These calculated values have been blurred a little, so none is exact

At the approximate DFT-HSE06 level, vacancy-assisted diffusion of substitutional Ti on Zn sites in ZnSe (zinc(II) selenide) (q = 0) shows a migration barrier in all three dimensions of 1.23 eV. At the approximate DFT-HSE06 level, interstitial Ar (Ar_i) diffusion in β-silicon nitride in #176 (q = 0) shows an E_mig along [0 0 1] of 0.08 eV. At the approximate DFT-r2SCAN level, Zn migration by the interstitial mechanism in AlAs in F-43m (zinc-blende, charge 0) shows a migration barrier in all three dimensions of 0.97 eV. At the approximate DFT-r2SCAN level, interstitial Li (Li_i) diffusion in ordered zincblende GaInAs2 in #115 (q = +1) shows an Em in the (0 0 1) plane of 0.43 eV. At the approximate DFT-r2SCAN level, vacancy-assisted diffusion of substitutional Sr on Ti sites in rutile titania in #136 (q = -6) (remark: The guest and the vacancy have formal charges of one sign, so they may repel, and be kept together only by the definition) shows a migration barrier in all three dimensions of 2.26 eV. At the approximate DFT-r2SCAN level, interstitial F (F_i) diffusion in bulk 2H-tungsten diselenide in #194 (q = -1) (remark: r2SCAN's barrier changed by -0.10 eV from the smaller supercell to the larger, so it may not be converged in the cell's size) shows an Em in the (0 0 1) plane of 1.31 eV. According to approximate DFT-HSE06, interstitial Cr (Cr_i) diffusion in β-gallium(III) oxide in #12 (q = +3, unpaired electrons: 3) (remark: In r2SCAN a form with the displaced host atom further from the guest, or the host further rearranged, lies up to 0.3 eV below the lowest compact form; By the program's test, r2SCAN's top is a crossing of two electronic states, and not a smooth saddle) has an E_mig along [0 0 1] of 1.66 eV. At the approximate DFT-r2SCAN level, vacancy-assisted diffusion of substitutional Ca on In sites in bixbyite indium(III) oxide in #206 (q = -4) (remark: The guest and the vacancy have formal charges of one sign, so they may repel, and be kept together only by the definition) shows a migration barrier in all three dimensions of 2.22 eV. At the approximate DFT-r2SCAN level, interstitial N (N_i) diffusion in fluorite-type calcium fluoride in #225 (q = +1, unpaired electrons: 2) shows a migration barrier in all three dimensions of 0.33 eV. At the approximate DFT-r2SCAN level, Sb migration by the interstitial mechanism in ZrO2 in P21/c (monoclinic, charge +5) (remark: r2SCAN's barrier changed by -0.31 eV from the smaller supercell to the larger, so it may not be converged in the cell's size) shows an E_mig along [1 0 1] of 2.42 eV. According to approximate DFT-r2SCAN, vacancy-assisted diffusion of substitutional Cl on O sites in zircon-type hafnium orthosilicate in #141 (q = +3) has a migration barrier in all three dimensions of 3.32 eV. At the approximate DFT-HSE06 level, interstitial Cu (Cu_i) diffusion in polar orthorhombic hafnia in #29 (q = +2, unpaired electrons: 1) shows an E_mig along [0 0 1] of 1.75 eV. At the approximate DFT-r2SCAN level, Cu migration by the interstitial mechanism in LaAlO3 in R-3c (rhombohedral, charge +1) shows a migration barrier in all three dimensions of 1.24 eV. At the approximate DFT-HSE06 level, interstitial Cl (Cl_i) diffusion in tetragonal STO in #140 (q = -1) shows a migration barrier in all three dimensions of 1.77 eV. At the approximate DFT-HSE06 level, Cr migration by the interstitial mechanism in ZrSiO4 in I41/amd (zircon-type, charge +3, unpaired electrons: 3) shows an E_mig along [0 0 1] of 1.5 eV. At the approximate DFT-r2SCAN level, vacancy-assisted diffusion of substitutional C on N sites in orthorhombic disilicon dinitride oxide in #36 (q = 0) shows an E_mig along [0 0 1] of 5.31 eV. According to approximate DFT-r2SCAN, interstitial H (H_i) diffusion in GaN (gallium(III) nitride) (q = +1) has an Em in the (0 0 1) plane of 0.77 eV. According to approximate DFT-r2SCAN, Sn migration by the interstitial mechanism in MoS2 in P63/mmc (bulk 2H, charge +2) (remark: r2SCAN's barrier changed by -0.30 eV from the smaller supercell to the larger, so it may not be converged in the cell's size) has an Em in the (0 0 1) plane of 1.87 eV. At the approximate DFT-r2SCAN level, S migration by the vacancy mechanism in TaN in P-6m2 (WC-type, on N's site, paired with a vacancy of N) shows an Em in the (0 0 1) plane of 4.36 eV. At the approximate DFT-r2SCAN level, vacancy-assisted diffusion of substitutional B on C sites in 4H-silicon carbide in #186 (q = +1) shows an Em in the (0 0 1) plane of 5.5 eV. At the approximate DFT-r2SCAN level, interstitial He (He_i) diffusion in W (tungsten) shows a migration barrier in all three dimensions of 0.14 eV. At the approximate DFT-HSE06 level, Mg migration by the vacancy mechanism in CdTe in F-43m (zinc-blende, on Cd's site, paired with a vacancy of Cd, charge -2) shows a migration barrier in all three dimensions of 0.57 eV. At the approximate DFT-r2SCAN level, Mg migration by the interstitial mechanism in GeO2 in P42/mnm (rutile, charge +2) shows an E_mig along [0 0 1] of 0.37 eV. At the approximate DFT-r2SCAN level, interstitial H (H_i) diffusion in wurtzite beryllia in #186 (q = +1) shows an Em in the (0 0 1) plane of 0.96 eV.